Estimates for ideal, clean interfaces

1. cubic Ni₃Ge (111)/fcc copper (110) stack: estimated r2SCAN+rVV10 work of interfacial separation 3.2 J/m²
2. hexagonal tungsten carbide (101̄0)/rhombohedral indium monoselenide (0001) stack: estimated r2SCAN+rVV10 (remark: this method failed a lab check: work of separation) work of interfacial separation 0.3 J/m²
3. trigonal SrMg₂N₂ (0001)/hexagonal gallium nitride (101̄0) stack: estimated r2SCAN+rVV10 work of interfacial separation 1.6 J/m²
4. orthorhombic nickel monosilicide (011)/rhombohedral RbLaO₂ (0001) stack: estimated r2SCAN+rVV10 (remark: this method failed a lab check: work of separation) work of interfacial separation 0.5 J/m²
5. orthorhombic V₃B₄ (001)/hexagonal vanadium aluminum carbide (0001) stack: estimated r2SCAN+rVV10 work of interfacial separation 5.2 J/m²
6. hexagonal titanium (101̄0)/hexagonal ruthenium (101̄1) stack: estimated r2SCAN+rVV10 work of interfacial separation 6.1 J/m²
7. tetragonal Ti₅Si₄ (100)/orthorhombic Ta₅B₆ (010) stack: estimated r2SCAN+rVV10 work of interfacial separation 4.6 J/m²
8. tetragonal Hf₂Ge (101)/hexagonal molybdenum diselenide (0001) stack: estimated r2SCAN+rVV10 (remark: this method failed a lab check: work of separation) work of interfacial separation 0.7 J/m²
9. cubic iridium (110)/cubic SrPd₂ (100) stack: estimated r2SCAN+rVV10 work of interfacial separation 3.4 J/m²
10. Pmmn RuB2(100) on Fm-3m PbS(111): estimated r2SCAN+rVV10 (remark: this method failed a lab check: work of separation) work of interfacial separation 1.1 J/m²
11. P63/mmc Pm(0001) on I4/m CsAgO(110): estimated r2SCAN+rVV10 (remark: this method failed a lab check: work of separation) work of interfacial separation 1.8 J/m²
12. fcc aluminum (111)/cubic YZn (111) stack: estimated r2SCAN+rVV10 work of interfacial separation 2.3 J/m²
13. Fm-3m Co(111) on I4/mmm Ba2ZrS4(101): estimated r2SCAN+rVV10 (remark: this method failed a lab check: work of separation) work of interfacial separation 1.1 J/m²
14. cubic lead selenide (110)/cubic zinc gallate (110) stack: estimated r2SCAN+rVV10 work of interfacial separation 0.9 J/m²
15. rock-salt thulium nitride (100)/trigonal BaMg₂Sb₂ (101̄1) stack: estimated r2SCAN+rVV10 work of interfacial separation 0.7 J/m²
16. orthorhombic SrSn (111)/rhombohedral PdCoO₂ (011̄2) stack: estimated r2SCAN+rVV10 work of interfacial separation 1.8 J/m²
17. hexagonal lanthanum fluoride selenide (101̄2)/chalcopyrite magnesium germanium arsenide (110) stack: estimated r2SCAN+rVV10 work of interfacial separation 0.9 J/m²
18. scheelite calcium tungstate (001)/rhombohedral lanthanum aluminate (101̄4) stack: estimated r2SCAN+rVV10 work of interfacial separation 1.2 J/m²
19. orthorhombic strontium hafnate (010)/tetragonal zinc tin phosphide (100) stack: estimated r2SCAN+rVV10 work of interfacial separation 0.6 J/m²
20. CuZn (110)/lithium fluoride (110): estimated r2SCAN+rVV10 (remark: this method failed a lab check: a work of adhesion's change between two substrates) work of separation (WoS) 0.6 J/m²
21. Heusler Co₂MnGe (111)/silica (001) (I4̄2d) stack: estimated r2SCAN+rVV10 (remark: this method failed a lab check: work of separation) work of interfacial separation 2.2 J/m²
22. trigonal silver subfluoride (101̄0)/cubic zinc sulfide (110) stack: estimated r2SCAN+rVV10 (remark: this method failed a lab check: work of separation) work of interfacial separation 0.9 J/m²
23. zinc (0001)/sodium tantalate (001): estimated r2SCAN+rVV10 (remark: this method failed a lab check: a work of adhesion's change between two substrates) work of separation (WoS) 0.6 J/m²
24. Pm-3m PdCu3(110) on Fd-3m YPt2(110): estimated r2SCAN+rVV10 work of interfacial separation 3.8 J/m²
25. hexagonal cobalt (101̄0)/monoclinic CuNbO₃ (110) stack: estimated r2SCAN+rVV10 (remark: this method failed a lab check: work of separation) work of interfacial separation 1.5 J/m²
26. tetragonal Ti₃Ge (110)/rhombohedral lanthanum aluminate (101̄4) stack: estimated r2SCAN+rVV10 (remark: this method failed a lab check: work of separation) work of interfacial separation 1.7 J/m²
27. cubic gallium antimonide (111)B/rock-salt lithium iodide (111) stack: estimated r2SCAN+rVV10 work of interfacial separation 0.4 J/m²
28. orthorhombic YGe (010)/tetragonal Sm₂O₂Te (103) stack: estimated r2SCAN+rVV10 (remark: this method failed a lab check: work of separation) work of interfacial separation 1.3 J/m²
29. cubic TaIr₃ (100)/β-W (100) stack: estimated r2SCAN+rVV10 work of interfacial separation 6.1 J/m²
30. cubic scandium trialuminide (110)/rhombohedral chromium(III) chloride (0001) stack: estimated r2SCAN+rVV10 (remark: this method failed a lab check: work of separation) work of interfacial separation 0.4 J/m²
31. cubic LuRh₂ (100)/trigonal Sb₂Te (0001) stack: estimated r2SCAN+rVV10 work of interfacial separation 2.5 J/m²
32. orthorhombic SRO (010)/B2 TiRe (100) stack: estimated r2SCAN+rVV10 work of interfacial separation 5.2 J/m²